ML-r²SCAN and HSE06 gives Cs2Sr5F12 (Imma) a normal-incidence reflectivity from ε_∞ of 0.033. ML-r²SCAN and HSE06 gives hexagonal Gd3NiS7Sc (P63) a normal-incidence reflectivity from ε_∞ of 0.20.